Wherever a method is named below, the value is a machine-learned estimate of what it would give, not a calculation or measurement. Some random noise has been added.

Within surrogate r2SCAN+rVV10, the relaxed work of separation for Cu (111) bonded to N-terminated TaN (101̄2) (tungsten carbide type) with nitrogen at an areal density of 7.8 nm^-2 in between (remark: this method has passed no lab check, and failed one on pairs that react) comes to 0.9 J/m².
Density functional theory with surrogate DFT-HSE06 puts the trap binding energy (last interstitial only, all species neutral, positive if trapped) for the palladium interstitial trapped by a cluster of four Mg substituted next to a vacancy in diamond-cubic Ge (Fd3̄m, no. 227) at 2.5 eV.
For the Sr$_\text{Ge}$-F$_\text{i}$ associate in diamond-cubic germanium (Fd-3m, cubic), the association energy (neutral pair from neutral constituents, positive if bound) at the surrogate DFT-HSE06 level of theory is 1.57 eV.
The entry for O on Ge's site next to interstitial S in diamond-cubic Ge (Fd-3m) records the surrogate DFT-HSE06 binding energy (positive if they attract) (between neutral defects) as 2.60 eV.
With the surrogate DFT-r2SCAN functional, the work of separation after relaxation for the Co (0001)/Al-terminated 211 MAX-structured Ti₂AlC (0001) interface after the addition of silicon at a coverage of 3/4 ML (remark: not checked against measurements) works out to about 2.3 J/m².
Note on S substituting for Si adjacent to Se substituting for Ge in zincblende SiGe (F-43m, #216, modeled as an ordered alloy): binding energy (positive if they attract) (between neutral defects) with surrogate DFT-HSE06 is about 2.1 eV.
